Properties predicted by machine learning for possibly hypothetical materials (not calculations)

Crystal	Functional	Remark	Φ$_{Bn}$ [eV]
PdSn/AlN(0001) metal-semiconductor junction	ML-r2SCAN with HSE06 band edges	this method failed a lab check	2.6
TaNi$_{3}$/InGaAs$_{2}$(001) metal-semiconductor junction	ML-r2SCAN with HSE06 band edges	this method failed a lab check	0.0
WB$_{2}$/4H-SiC(000$\bar{1}$) metal-semiconductor junction	ML-r2SCAN with HSE06 band edges	this method failed a lab check	0.6
NbB2 on Ga2AsSb(110)	ML-r2SCAN with HSE06 band edges	this method failed a lab check	0.0
LaZn$_{5}$/ZnO(10$\bar{1}$0) metal-semiconductor junction	ML-r2SCAN with HSE06 band edges	this method failed a lab check	-0.4
Ta3Sn on AlAs(001)	ML-r2SCAN with HSE06 band edges	this method failed a lab check	0.9
Mo2B on c-BN(110)	ML-r2SCAN with HSE06 band edges	this method failed a lab check	3.0
TaSi2 on Ge(001)	ML-r2SCAN with HSE06 band edges	this method failed a lab check	0.6
NbIr3 on Cd2SeTe(001)	ML-r2SCAN with HSE06 band edges	this method failed a lab check	0.2
Zr5Si3 on ZnO(10-10)	ML-r2SCAN with HSE06 band edges	this method failed a lab check	-0.2
V$_{3}$Pd/β-Ga$_{2}$O$_{3}$(010) metal-semiconductor junction	ML-r2SCAN with HSE06 band edges	this method failed a lab check	0.2
Zr$_{2}$Pd/SiGe(001) metal-semiconductor junction	ML-r2SCAN with HSE06 band edges	this method failed a lab check	0.5
Mg$_{2}$La/O-terminated diamond(110) metal-semiconductor junction	ML-r2SCAN with HSE06 band edges	this method failed a lab check	3.7
Mo$_{2}$C/InP(001) metal-semiconductor junction	ML-r2SCAN with HSE06 band edges	this method failed a lab check	0.3
LuSi/Ge(001) metal-semiconductor junction	ML-r2SCAN with HSE06 band edges	this method failed a lab check	0.3
Zr$_{3}$Si$_{2}$/GaN(000$\bar{1}$) metal-semiconductor junction	ML-r2SCAN with HSE06 band edges	this method failed a lab check	0.8